Estimated by a model fitted to DFT

We ran ML-predicted r2SCAN+rVV10 on a LaNi2(110)/ScF3(110) junction (remark: this method failed a lab check: work of separation) and found that its ideal work of separation is 1.1 J m-2.

We ran ML-predicted r2SCAN+rVV10 on a TiAl(101)/Y3Ge5(011) junction and found that its ideal work of separation is 2.5 J m-2.

When a RbF(100)/SrMoO4(001) junction is calculated with ML-predicted r2SCAN+rVV10, the ideal work of separation is 0.6 J m-2.

When a Nb(100)/InI(111) junction is calculated with ML-predicted r2SCAN+rVV10 (remark: this method failed a lab check: work of separation), the ideal work of separation is 1.7 J m-2.

When a NaI(110)/K2S(111) junction is calculated with ML-predicted r2SCAN+rVV10, the ideal work of separation is 0.3 J m-2.

We ran ML-predicted r2SCAN+rVV10 on Im-3m Na(100) on R-3m KLaTe2(10-14) (remark: this method failed a lab check: work of separation) and found that its ideal work of separation is 0.3 J m-2.

We ran ML-predicted r2SCAN+rVV10 on a BaNb4O6(001)/YRh2(100) junction and found that its ideal work of separation is 2.1 J m-2.

When a NbPd3(112)/PtGe(001) junction is calculated with ML-predicted r2SCAN+rVV10, the ideal work of separation is 2.9 J m-2.

When a HfH2(101)/Rb2S5(001) junction is calculated with ML-predicted r2SCAN+rVV10 (remark: this method failed a lab check: work of separation), the ideal work of separation is 1.7 J m-2.

When a Lu(10-10)/Ta3B2(110) junction is calculated with ML-predicted r2SCAN+rVV10, the ideal work of separation is 4.4 J m-2.

When a ScGe2(010)/ZnTe(100) junction is calculated with ML-predicted r2SCAN+rVV10 (remark: this method failed a lab check: work of separation), the ideal work of separation is 1.2 J m-2.

When P42/mnm CoGa3(111) on Pm-3m TmAu(111) is calculated with ML-predicted r2SCAN+rVV10, the ideal work of separation is 2.7 J m-2.

When a Ti2AlC(0001)/Ho(0001) junction is calculated with ML-predicted r2SCAN+rVV10, the ideal work of separation is 3.1 J m-2.

When Fddd SrN6(001) on I4/mmm Ba2ZnN2(001) is calculated with ML-predicted r2SCAN+rVV10, the ideal work of separation is 0.7 J m-2.

We ran ML-predicted r2SCAN+rVV10 on a V(110)/Ti3Al(0001) junction and found that its ideal work of separation is 4.7 J m-2.

When a Co2MnGe(110)/tetragonal YSi2(001) junction is calculated with ML-predicted r2SCAN+rVV10, the ideal work of separation is 3.5 J m-2.

We ran ML-predicted r2SCAN+rVV10 on a ScB12(100)/IrO2(100) junction and found that its ideal work of separation is 3.8 J m-2.

When a LaB6(111)/K2SO4(100) junction is calculated with ML-predicted r2SCAN+rVV10 (remark: this method failed a lab check: work of separation), the ideal work of separation is 0.6 J m-2.

We ran ML-predicted r2SCAN+rVV10 on a TaN(10-10) (P-62m)/Ca(100) junction and found that its ideal work of separation is 2.7 J m-2.

We ran ML-predicted r2SCAN+rVV10 on a TaO2(100)/Si(111) junction (remark: this method failed a lab check: work of separation) and found that its ideal work of separation is 1.5 J m-2.

When P4/mmm MnPt(101) on P-6m2 MoC(10-10) is calculated with ML-predicted r2SCAN+rVV10, the ideal work of separation is 3.8 J m-2.

When an Y5Si3(0001)/ZnTe(111)B junction is calculated with ML-predicted r2SCAN+rVV10 (remark: this method failed a lab check: work of separation), the ideal work of separation is 1.7 J m-2.

When a t-HfO2(001)/GaP(100) junction is calculated with ML-predicted r2SCAN+rVV10, the ideal work of separation is 0.5 J m-2.

We ran ML-predicted r2SCAN+rVV10 on a RbErO2(0001)/TbN(100) junction and found that its ideal work of separation is 0.2 J m-2.

When Fd-3m LuIr2(100) on Fd-3m Bi2Ir2O7(111) is calculated with ML-predicted r2SCAN+rVV10, the ideal work of separation is 3 J m-2.

We ran ML-predicted r2SCAN+rVV10 on a PtSi(011)/WB2(0001) junction and found that its ideal work of separation is 4 J m-2.

When I4/mmm Pt2Si(100) on Fdd2 Sr3As4(110) is calculated with ML-predicted r2SCAN+rVV10 (remark: this method failed a lab check: work of separation), the ideal work of separation is 1.7 J m-2.

When a HfSi(001)/Ni(100) junction is calculated with ML-predicted r2SCAN+rVV10, the ideal work of separation is 3.6 J m-2.

We ran ML-predicted r2SCAN+rVV10 on a SrBi2O4(100)/SiO2(100) (I-42d) junction and found that its ideal work of separation is 0.8 J m-2.

We ran ML-predicted r2SCAN+rVV10 on a TaB2(10-11)/TbAs(100) junction and found that its ideal work of separation is 1.6 J m-2.

When a Ti6O(0001)/K2Te(111) junction is calculated with ML-predicted r2SCAN+rVV10 (remark: this method failed a lab check: work of separation), the ideal work of separation is 0.9 J m-2.

When I4/mcm Ta2Si(101) on I4/mmm WSi2(110) is calculated with ML-predicted r2SCAN+rVV10, the ideal work of separation is 4.1 J m-2.